README: all listed values are machine-learned estimates of what the stated method would give and should not be cited as calculations or measurements. Some random noise has been added.

What does ML-estimated HSE06 give for the neutral binding energy (referenced to the two isolated neutral defects, positive if pairing is favoured) of a pair of adjacent defects in silicon comprising an interstitial Ru atom and In at a site normally held by Si? about 1.1 eV.
We consider matlockite-type BiOCl(001) covered first with 1.2e15 H atoms per square centimetre and then with Ni(001) (remark: not checked against measurements), for which the ML-estimated r2SCAN relaxed separation work is about 0.1 J/m2.
Within ML-estimated HSE06, the binding energy (separated minus paired, all defects neutral) for a single Ba atom replacing Hf adjacent to S on the O sublattice in monoclinic HfO2 comes to 1.10 eV.
ML-estimated HSE06 predicts the pairwise binding energy for an interstitial Zr atom and O substituting for Si on neighbouring sites in SiGe (F-43m) (remark: all defects neutral) to be 3.15 eV.
Using ML-estimated r2SCAN, we find that the segregation energy (final minus initial energy as the dopant leaves the semiconductor interior for the best interface site) for Ga on a host lattice site at the interface of Ge(001) with an overlayer of TiAl3 (remark: an idealized interface) is -1.2 eV.
As for a single Si vacancy as a nearest neighbour of one Sc atom in place of a host Ge atom in SiGe (F-43m), the neutral binding energy (referenced to the two isolated neutral defects, positive if pairing is favoured) with ML-estimated HSE06 comes out at 3.06 eV.
The value we adopt for the ML-estimated r2SCAN dopant segregation energy (best interface site relative to the semiconductor interior, negative if the interface is preferred) of the Al_Si substitutional defect at the interface of SiGe(110) with an overlayer of Pt3Si (cementite type) (remark: an idealized interface) is -1.2 eV.
This section concerns an interface between Yb3Ge5 and Ge(001) containing an interstitial Co atom (remark: an idealized interface), whose best-site segregation energy in ML-estimated r2SCAN is -1.51 eV.
We report the ML-estimated HSE06 defect-pair binding energy for Ba on the Ti sublattice immediately neighbouring the N-on-O substitution in TiO2 (I41/amd) (remark: all defects neutral) as 1.2 eV.
Here the defect-defect binding energy for Cl occupying one C site immediately neighbouring N substituting for C in 3C-SiC (remark: all defects neutral) is given by ML-estimated HSE06 as about 1.5 eV.
We consider the interface between Ni(111) and orthorhombic perovskite-type LaInO3(100) containing a sheet density of 1.1e15 S atoms per cm² (remark: not checked against measurements), for which the ML-estimated r2SCAN film-substrate work of separation (including relaxation, with the impurity remaining on the surface where it is more stable) is about 0.1 J/m².
Using ML-estimated r2SCAN, we find that the interfacial work of separation for an overlayer of Na(110) on ZrO2(111) (baddeleyite structure) with 13.2 atoms/nm² of Ti at the buried interface (remark: not checked against measurements) is 1.03 J/m².
ML-estimated HSE06 puts the binding energy (drop in energy from two distant neutral defects to one neutral pair) for Au on the Zr sublattice and one Zr atom in an interstitial position side by side in zircon, ZrSiO4 at 10.1 eV.
For the pair binding energy for the La-on-Mo substitution in the first coordination shell of the Pt adatom in monolayer MoSe2 (remark: all defects neutral), the ML-estimated HSE06 value is 2.28 eV.
For substitutional Hf on the W site immediately neighbouring a vacancy on the W sublattice in monolayer WS2, the ML-estimated HSE06 pair binding strength (energy by which the neutral pair lies below its separate neutral constituents) is about 0.5 eV.
